A fitted model's guesses (not calculations):

formula & theory & remark & electron barrier [eV] \\
\hline
a-Ge2Ga2O7/SiGe interface & ML-r2SCAN with hybrid band edges & a learned potential made the glass; this method failed a lab check & 0.2 \\
amorphous YN on monolayer MoSe2 & ML-r2SCAN with hybrid band edges & a learned potential made the glass; this method failed a lab check & 1.2 \\
a-HfSrO3/GaN interface & ML-r2SCAN with hybrid band edges & a learned potential made the glass; this method failed a lab check & 1.8 \\
a-Si0.6Ca0.4O1.6/4H-SiC interface & ML-r2SCAN with hybrid band edges & a learned potential made the glass; this method failed a lab check & 1.9 \\
a-Ga0.6Ge0.4O1.7/4H-SiC interface & ML-r2SCAN with hybrid band edges & a learned potential made the glass; this method failed a lab check & -0.6 \\
a-LaYO3/GaN interface & ML-r2SCAN with hybrid band edges & a learned potential made the glass; this method failed a lab check & 1.6 \\
a-Zr0.6Si0.4O2/MoTe2 monolayer interface & ML-r2SCAN with hybrid band edges & a learned potential made the glass; this method failed a lab check & 1.5 \\
a-Po0.8Sc0.2O1.9/4H-SiC interface & ML-r2SCAN with hybrid band edges & a learned potential made the glass; this method failed a lab check & -0.2 \\
a-Zn0.9Zr0.1O1.1/GaSb interface & ML-r2SCAN with hybrid band edges & a learned potential made the glass; this method failed a lab check & 0.0 \\
a-Ba0.7Ti0.3O1.3/GaN interface & ML-r2SCAN with hybrid band edges & a learned potential made the glass; this method failed a lab check & 1.5 \\
a-Sc0.8Ho0.2O1.09N0.27/4H-SiC interface & ML-r2SCAN with hybrid band edges & a learned potential made the glass; this method failed a lab check; 4f levels left out & 0.2 \\
a-Ru0.8Fe0.2O1.9/GaN interface & ML-r2SCAN with hybrid band edges & a learned potential made the glass; this method failed a lab check & 0.4 \\
a-Ga0.8Tm0.2O1.5/WSe2 monolayer interface & ML-r2SCAN with hybrid band edges & a learned potential made the glass; this method failed a lab check; 4f levels left out & 0.0 \\
a-In0.7Ga0.3O1.5/SiGe interface & ML-r2SCAN with hybrid band edges & a learned potential made the glass; this method failed a lab check & -1.1 \\
amorphous Hf0.9Ca0.1O1.9 on monolayer MoS2 & ML-r2SCAN with hybrid band edges & a learned potential made the glass; this method failed a lab check & 2.6 \\
a-SiO1.45N0.36/Ga2AsP interface & ML-r2SCAN with hybrid band edges & a learned potential made the glass; this method failed a lab check & 3.2 \\